ML estimates for materials that may not exist

| Crystal | Space group | Method | Vibrational contribution to the free energy at 600 K [meV atom⁻¹] |
|---|---|---|---|
| Cu2O7V2 | C2/c, #15 | ML-r²SCAN | -48 |
| GeLa2Te4 | Pnma, #62 | ML-r²SCAN+rVV10 | -250 |
| ScIr2B2Ni | I4/mmm | ML-r²SCAN | -87 |
| As2Ga2Lu3Nb9O33 | Pnma, #62 | ML-r²SCAN | -43 |
| Ta5GeAl2 | I4/mcm | ML-r²SCAN | -136 |
| As3Ba3GaPt2Zn2 | P-43m, #215 | ML-r²SCAN+rVV10 | -220 |
| BeCsTe3Y | Cmcm, #63 | ML-r²SCAN+rVV10 | -212 |
| Bi3CoInS7 | P63, #173 | ML-r²SCAN | -171 |
| FInNi2O3 | P4/nmm, #129 | ML-r²SCAN | -61 |
| F6NiZn | R-3, #148 | ML-r²SCAN+U | -62 |
| Cu3Se4Ta | P-43m, #215 | ML-r²SCAN | -176 |
| Ga2P3Sb2Sr3Tl | I-42d, #122 | ML-r²SCAN+rVV10 | -187 |
| Ba15S16Te24V10 | R-3m, #166 | ML-r²SCAN | -203 |
| CsF10Gd3 | P63mc, #186 | ML-r²SCAN | -116 |
| SnMo2O8 | C2/m | ML-r²SCAN+rVV10 | -42 |
| Hf9O21SnTi | P-1, #2 | ML-r²SCAN | -50 |
| Al6Ra3Si2Sr | Fd-3m, #227 | ML-r²SCAN | -173 |
| Ba2IrMgO6 | C2/m, #12 | ML-r²SCAN | -75 |
| CdFe4Te5 | P3m1, #156 | ML-r²SCAN+rVV10 | -210 |
| BLi3Se3 | Pnma, #62 | ML-r²SCAN | -115 |
| BiErS2Sc2 | C2/c, #15 | ML-r²SCAN+rVV10 | -152 |
| Ca4AsPS | I4mm | ML-r²SCAN | -152 |
| AlHf3N | Cmcm, #63 | ML-r²SCAN | -117 |
| Cu4Li2S3 | C2/m, #12 | ML-r²SCAN | -141 |
| O8P2SnTi | P21/m, #11 | ML-r²SCAN | -14 |
| P2S3Sc4 | C2/m, #12 | ML-r²SCAN | -97 |
| Al2O12Se3 | Pbcn, #60 | ML-r²SCAN | -16 |
| GaIrO6Y | P-31c, #163 | ML-r²SCAN | -42 |
| CaFeMnO6Zr | Pc, #7 | ML-r²SCAN+U | -44 |
| I4OW | I4, #79 | ML-r²SCAN+rVV10 | -207 |
| CsNdO8W2 | C2/c, #15 | ML-r²SCAN | -64 |
| FeNiS3Sr | P21/m, #11 | ML-r²SCAN+rVV10 | -140 |